Predictions of a model fitted to DFT for real and hypothetical materials (not simulated directly):

When trigonal GaZrNbO6 in P321 is calculated with ML-r2SCAN meta-GGA, the mean electron effective mass is 1.95 m_e.
When tetragonal BaMnSiP2 in I-4m2 is calculated with ML-HSE06 hybrid DFT, the predicted band gap is 0.15 eV.
We ran ML-r2SCAN and r2SCAN+rVV10 on monoclinic Zn2TeO3 in C2/c and found that its static dielectric constant is 10.2.
We ran ML-r2SCAN+rVV10 on rhombohedral La2Y2Ni2TeSe in R-3m and found that its formation energy is -1.09 eV/atom.
When RuAl(110) on YAlO3(010) (orthorhombic perovskite structure) is calculated with ML-r2SCAN+rVV10 (remark: this method failed a lab check), the work of separation is 2.22 J/m².
We ran ML-r2SCAN+rVV10 on tetragonal PbLa4SnS8 in I-4 (absolute temperature 300 K) and found that its isotopically pure lattice thermal conductivity is 0.85 W/(m K).
When a-Se0.6Ga0.31Te0.05Si0.04 is calculated with an ML model of a learned potential, the density is 4.41 g/cm³.
We ran ML-r2SCAN+rVV10 on monoclinic LiHgO in C2/m and found that its hole mass is 1.06 m_e.